{"formula": "amorphous Ge27Sb73", "xc": "ML-r2SCAN+D3", "remark": "a learned potential made the glass", "predicted E_gap (excl. tail states) [eV]": 1.04}
{"formula": "Rb3ZrTlFe3O2F10", "sg": "P4/mmm", "xc": "ML-r2SCAN+rVV10", "B0 [GPa]": 86}